rhombohedral AcLuO3 [R-3], at a temperature of 300 K by ML-DFT (r2SCAN) → kL (no isotope scattering) 5.5 W/m·K
tetragonal Sr3Ti2O7 [P4/mmm], (001)-oriented surface by ML-DFT (r2SCAN) → surface energy γ 0.75 J m-2
Fd-3m YPt2(100) on Cmc21 Bi2GeO5(110) by ML-r2SCAN+rVV10 with HSE06 band edges (remark: this method failed a lab check) → Ec − EF at the interface 0.37 eV
P63/m Ba4Ta2O9(0001) on P-62m CaP(10-10) by ML-r2SCAN+rVV10 (remark: this method failed a lab check) → ideal work of separation (W_sep) 1.05 J m-2